Machine-learning estimates (not simulated directly):

When IrRu<sub>3</sub>Ti<sub>4</sub> (space group Pmmm) is calculated with ML-r2SCAN meta-GGA, the smallest principal value of unscreened ħω_p is 3.8 eV.
When Ba(110) on Mo2N(100) (anti-anatase structure) is calculated with ML-r²SCAN+rVV10 (remark: this method failed a lab check), the adhesion work (no more than twice the surface energy of the metal) is 0.8 J/m².
We ran ML-r2SCAN meta-GGA on a (10-1) slab of sodium triniobate (space group P2<sub>1</sub>/c) (from the bulk band edges) and found that its conduction band minimum below the vacuum level is 4.7 eV.
When the Cu<sub>2</sub>Sb/AlN(0001) interface is calculated with ML-r²SCAN with HSE06 band edges (remark: this method failed a lab check), the Schottky barrier height for holes is 3.5 eV.
When C<sub>6</sub>H<sub>6</sub>ClNO<sub>2</sub>Cr (space group Cc) is calculated with ML-HSE06 hybrid DFT, the estimated minimum direct energy gap is 4.2 eV.
We ran ML-r2SCAN meta-GGA on Co<sub>3</sub>NiSi<sub>2</sub> (space group Ibam) and found that its reflectivity at 633 nm is 54 %.
We ran ML-r²SCAN+U on MnNbO<sub>15</sub>Pb<sub>2</sub>V<sub>4</sub>Zn<sub>2</sub> (space group I4/mmm) and found that its estimated bandgap volume deformation potential α<sub>V</sub> is 2.2 eV.
When Sc3Rh4Ti4 (space group I-43m) is calculated with ML-r2SCAN meta-GGA, the root mean square (RMS) electron velocity on the Fermi surface is 2.0 ×10⁵ m/s.